Estimates from a network trained on simulations.

We ran ML-HSEsol on AsBrCa2 (I4_1/amd, #141) (remark: without LO-TO splitting) and found that its highest phonon wavenumber at q = 0 (without LO–TO splitting) is 233 cm⁻¹.
We ran ML-r2SCAN+rVV10 on Mg4RbSb3 (P4/mmm, #123) (remark: without LO-TO splitting) and found that its highest phonon wavenumber at q = 0 (without LO–TO splitting) is 285 cm⁻¹.
We ran ML-DFT-r2SCAN on Cu5La (P6/mmm, #191) (remark: without LO-TO splitting) and found that its highest phonon wavenumber at q = 0 (without LO–TO splitting) is 245 cm⁻¹.
We ran ML-DFT-r2SCAN on PtSiV (Pnma, #62) (remark: without LO-TO splitting) and found that its highest phonon wavenumber at q = 0 (without LO–TO splitting) is 432 cm⁻¹.